Surrogate-model predictions for materials that may not exist.

formula  symmetry  system  theory  κ<sub>L</sub> (isotopically pure) [W/m-K]
terbium chromium molybdenum sulfide (TbCrMo<sub>5</sub>S<sub>8</sub>)  P1, no. 1  temperature: 300 K  ML-DFT-r2SCAN  2.0
barium iron titanium oxide (Ba<sub>3</sub>Fe<sub>2</sub>TiO<sub>9</sub>)  P6<sub>3</sub>mc, no. 186  temperature: 300 K  ML-r2SCAN+U  3